Neural-network predictions for known or invented materials (not calculations)

- β-Ga1.5Al0.5O3/β-Al0.5In0.25Ga1.25O3 heterojunction, strained to β-Al1.5In0.25Ga0.25O3 (001): an ML model of a dielectric-dependent hybrid + spin-orbit coupling (remark: this method failed a lab check) electron barrier from β-Al0.5Ga1.5O3 into β-Al0.5In0.25Ga1.25O3 -0.24 eV
- Pb2InGaTe5 in P1, #1: ML-r²SCAN+rVV10 predicted band gap 0.95 eV
- Rh2Si on 3C-SiC(001): ML-r²SCAN interface energy per unit area 1.39 J/m²
- Pd2Ge in contact with Si (110): ML-r²SCAN interface energy per unit area 0.43 J/m²
- Th7Rh21W3C20 in Fm-3m, #225: ML-r²SCAN bulk elastic modulus 252 GPa
- La2PdAg3In2 in P3m1, #156: ML-r²SCAN bulk elastic modulus 72 GPa
- SnCr2Se4 in Fd-3m, #227: ML-r²SCAN+rVV10 ΔH_f -0.64 eV/atom
- Ge0.37W0.36Nb0.19Al0.08O2.42 glass: ML-r²SCAN with HSE06's shift (remark: a learned potential made the glass; this method failed a lab check) predicted Tauc-plot optical bandgap 4.29 eV
- CuSbSe2 in Pnma, #62, Mg_Cu center: ML-r²SCAN+rVV10 with HSE06 band edges (remark: further charges may be stable) charge-state transition level (+/0) referenced to the VBM 1.21 eV
- Mg8Zn4Te4Se7S in P31m, (10-10) surface: ML-r²SCAN+rVV10 surface formation energy 0.53 J/m²
- ScRhMnCu in Pmmm, #47: ML-r²SCAN predicted band gap 0.00 eV
- SnS2 in P-3m1, (0001) surface, from the bulk band edges: ML-r²SCAN+rVV10 IP 6.99 eV